Surrogate-model predictions

β-Ga2O3 (C2/m), In on Ga's site next to interstitial Li / ML-estimated HSE / E_bind for neutral pair from neutral constituents (positive = bound) 0.03 eV
monoclinic hafnium oxide (#14), P–F defect pair (P_Hf–F_i) / ML-estimated HSE / E_bind for P_Hf⁻¹ + F_i⁻¹ → (P_Hf–F_i)⁻² (positive = bound) 0.37 eV
baddeleyite (zirconia), Cd–Ti defect pair (Cd_Zr–Ti_Zr) / ML-HSE / E_bind for Cd_Zr⁺¹ + Ti_Zr⁺¹ → (Cd_Zr–Ti_Zr)⁺² (positive = bound) 0.18 eV
rutile germanium dioxide (#136), Cl–Sb defect pair (Cl_O–Sb_Ge) / ML-predicted HSE / E_bind for Cl_O⁺¹ + Sb_Ge⁺¹ + e⁻ → (Cl_O–Sb_Ge)⁺¹ (positive = bound) -0.61 eV
zinc-blende SiGe (F-43m), Sb on Si's site next to interstitial Be, an ordered alloy / surrogate HSE / E_bind for neutral pair from neutral constituents (positive = bound) 0.22 eV
alpha-quartz silica (#154), Br–Mg defect pair (Br_O–Mg_Si) / ML-HSE / E_bind for Br_O⁺¹ + Mg_Si⁻¹ → (Br_O–Mg_Si)⁰ (positive = bound) 2.98 eV
cassiterite (tin dioxide), F–Cl defect pair (F_O–Cl_i) / ML-predicted HSE / E_bind for F_O⁺¹ + Cl_i⁺¹ → (F_O–Cl_i)⁺² (positive = bound) -0.17 eV
cubic scandium oxide (#206), Si–Te defect pair (Si_O–Te_O) / estimated HSE / E_bind for Si_O⁻² + Te_O⁰ → (Si_O–Te_O)⁻² (positive = bound) 0.88 eV
bixbyite In2O3 (Ia-3), interstitial Co next to interstitial vanadium (V, which isn't a vacancy) / ML-predicted HSE / E_bind for Co_i⁺² + vanadium_i⁺³ → (Co_i–vanadium_i)⁺⁵ (positive = bound) -1.66 eV
gallium nitride, Fe–Mn defect pair (Fe_Ga–Mn_Ga) / ML-estimated HSE / E_bind for neutral pair from neutral constituents (positive = bound) 0.22 eV
HfZrO4 (Pc), Be on Zr's site next to Te on O's site, an ordered alloy / ML-HSE / E_bind for Be_Zr⁻² + Te_O⁺⁴ → (Be_Zr–Te_O)⁺² (positive = bound) 4.51 eV
zinc oxide, C–Sn defect pair (C_Zn–Sn_Zn) / surrogate HSE / E_bind for C_Zn⁰ + Sn_Zn⁺¹ → (C_Zn–Sn_Zn)⁺¹ (positive = bound) 1.04 eV
germanium, P–Re defect pair (P_Ge–Re_Ge) / ML-predicted HSE / E_bind for neutral pair from neutral constituents (positive = bound) 0.54 eV
β-silicon nitride, Be–Sn defect pair (Be_Si–Sn_Si) / surrogate HSE / E_bind for Be_Si⁰ + Sn_Si⁰ → (Be_Si–Sn_Si)⁰ (positive = bound) 0.45 eV
zircon-type hafnium silicate, Ga–In defect pair (Ga_Hf–In_Hf) / estimated HSE / E_bind for E_F at the VBM (positive = bound) 0.29 eV
antiferrodistortive strontium titanate, Nb–C defect pair (Nb_Ti–C_i) / estimated HSE / E_bind for Nb_Ti⁺¹ + C_i⁻² → (Nb_Ti–C_i)⁻¹ (positive = bound) 0.26 eV
3C-silicon carbide (#216), O–Te defect pair (O_C–Te_C) / ML-predicted HSE / E_bind for E_F at midgap (positive = bound) -0.61 eV
α-Al2O3 (R-3c), Be on Al's site next to Hf on Al's site / surrogate HSE / E_bind for Be_Al⁻¹ + Hf_Al⁰ → (Be_Al–Hf_Al)⁻¹ (positive = bound) 0.4 eV
2H-molybdenum disulfide (#194), Nb–F defect pair (Nb_Mo–F_i) / ML-estimated HSE / E_bind for Nb_Mo⁻¹ + F_i⁻¹ + h⁺ → (Nb_Mo–F_i)⁻¹ (positive = bound) 0.02 eV
rhombohedral lanthanum aluminate, Br–P defect pair (Br_O–P_La) / ML-HSE / E_bind for Br_O⁺¹ + P_La⁻³ + e⁻ → (Br_O–P_La)⁻³ (positive = bound) 1.72 eV
hexagonal lanthanum oxide (#164), Ta–La defect pair (Ta_La–La_i) / ML-HSE / E_bind for Ta_La⁺² + La_i⁺³ → (Ta_La–La_i)⁺⁵ (positive = bound) -0.06 eV
α-SnO (P4/nmm), La on Sn's site next to Nb on Sn's site / ML-HSE / E_bind for neutral pair from neutral constituents (positive = bound) 0.84 eV
silicon, B–Li defect pair (B_Si–Li_i) / ML-predicted HSE / E_bind for neutral pair from neutral constituents (positive = bound) 1.48 eV
zircon-type ZrSiO4, Ti–Li defect pair (Ti_Si–Li_i) / ML-HSE / E_bind for E_F at the VBM (positive = bound) 0.04 eV